{"compound": "Cr3FeO6", "space_group": "Pnma", "method": "ML-r2SCAN+U", "vibrational Helmholtz free energy at 200 K [meV/atom]": 69.5}
{"compound": "Ag3Cu2F12RbZn", "space_group": "C2/m", "method": "ML-r²SCAN", "vibrational Helmholtz free energy at 200 K [meV/atom]": 19.5}
{"compound": "EuNa3Nb2O12Ti2", "space_group": "P1", "method": "ML-r²SCAN", "vibrational Helmholtz free energy at 200 K [meV/atom]": 50.9}
{"compound": "O10Sm2Ti2W", "space_group": "Pnma", "method": "ML-r²SCAN", "vibrational Helmholtz free energy at 200 K [meV/atom]": 57.7}
{"compound": "Ca2MgNpN4", "space_group": "I4/mmm", "method": "ML-r²SCAN", "vibrational Helmholtz free energy at 200 K [meV/atom]": 49.7}
{"compound": "Cl18F3LaRu3Sr3", "space_group": "Cmcm", "method": "ML-r²SCAN", "vibrational Helmholtz free energy at 200 K [meV/atom]": 10.2}
{"compound": "TlMnO(PO4)", "space_group": "P-1", "method": "ML-r2SCAN+U", "vibrational Helmholtz free energy at 200 K [meV/atom]": 65.9}
{"compound": "S2TlTm", "space_group": "R-3m", "method": "ML-r2SCAN+rVV10", "vibrational Helmholtz free energy at 200 K [meV/atom]": -6.4}
{"compound": "As4Ra9Sb4Sr3", "space_group": "Pnma", "method": "ML-r2SCAN+rVV10", "vibrational Helmholtz free energy at 200 K [meV/atom]": -33.4}
{"compound": "Bi3Pt", "space_group": "Pnma", "method": "ML-r2SCAN+rVV10", "vibrational Helmholtz free energy at 200 K [meV/atom]": -37.2}
{"compound": "CuNi2O8P2", "space_group": "P-1", "method": "ML-r2SCAN+U", "vibrational Helmholtz free energy at 200 K [meV/atom]": 79.8}
{"compound": "CrI3", "space_group": "C2/m", "method": "ML-r2SCAN+U+rVV10", "vibrational Helmholtz free energy at 200 K [meV/atom]": -15.5}
{"compound": "Al2IrSr", "space_group": "Cmcm", "method": "ML-r²SCAN", "vibrational Helmholtz free energy at 200 K [meV/atom]": 11.3}
{"compound": "Co4O21Sb3Sr9Ti", "space_group": "P-1", "method": "ML-r2SCAN+U", "vibrational Helmholtz free energy at 200 K [meV/atom]": 38.7}
{"compound": "Na2O7Se2", "space_group": "P-1", "method": "ML-r²SCAN", "vibrational Helmholtz free energy at 200 K [meV/atom]": 53.4}
{"compound": "BaH2O2", "space_group": "P-3m1", "method": "ML-r2SCAN+rVV10", "vibrational Helmholtz free energy at 200 K [meV/atom]": 126.5}
{"compound": "RuSb2", "space_group": "Pnnm", "method": "ML-r²SCAN", "vibrational Helmholtz free energy at 200 K [meV/atom]": 7.9}
{"compound": "Li12MnCuO8", "space_group": "Immm", "method": "ML-r2SCAN+U", "vibrational Helmholtz free energy at 200 K [meV/atom]": 69.5}
{"compound": "InLa3N", "space_group": "Pm-3m", "method": "ML-r²SCAN", "vibrational Helmholtz free energy at 200 K [meV/atom]": -7.6}
{"compound": "Ba2PSbZn", "space_group": "P21/m", "method": "ML-r2SCAN+rVV10", "vibrational Helmholtz free energy at 200 K [meV/atom]": -13.7}
{"compound": "P2Re", "space_group": "R3m", "method": "ML-r2SCAN+rVV10", "vibrational Helmholtz free energy at 200 K [meV/atom]": 44.8}
{"compound": "BiO4W", "space_group": "P2/c", "method": "ML-r²SCAN", "vibrational Helmholtz free energy at 200 K [meV/atom]": 43.9}
{"compound": "Br9Li3Y2", "space_group": "R-3c", "method": "ML-r2SCAN+rVV10", "vibrational Helmholtz free energy at 200 K [meV/atom]": -10.8}
{"compound": "PdO2F", "space_group": "Cc", "method": "ML-r²SCAN", "vibrational Helmholtz free energy at 200 K [meV/atom]": 57.5}
{"compound": "CdPd2", "space_group": "I4/mmm", "method": "ML-r²SCAN", "vibrational Helmholtz free energy at 200 K [meV/atom]": -7.2}
{"compound": "Pb2Ni3O2(NO3)2(CO3)2", "space_group": "P-1", "method": "ML-r2SCAN+rVV10", "vibrational Helmholtz free energy at 200 K [meV/atom]": 79.9}
{"compound": "L21 Co2NbSn", "method": "ML-r²SCAN", "vibrational Helmholtz free energy at 200 K [meV/atom]": 11.4}
{"compound": "ClNd3S8Si2", "space_group": "C2/c", "method": "ML-r²SCAN", "vibrational Helmholtz free energy at 200 K [meV/atom]": 23.3}
{"compound": "MoO8Sc2Te", "space_group": "Cmmm", "method": "ML-r²SCAN", "vibrational Helmholtz free energy at 200 K [meV/atom]": 58.7}
{"compound": "WH2C6", "space_group": "Fmm2", "method": "ML-r²SCAN", "vibrational Helmholtz free energy at 200 K [meV/atom]": 170.2}
{"compound": "Ti11Mn2In6C10", "space_group": "P-42m", "method": "ML-r²SCAN", "vibrational Helmholtz free energy at 200 K [meV/atom]": 50.7}
{"compound": "GeMg2SiSr2", "space_group": "P4mm", "method": "ML-r²SCAN", "vibrational Helmholtz free energy at 200 K [meV/atom]": 7.0}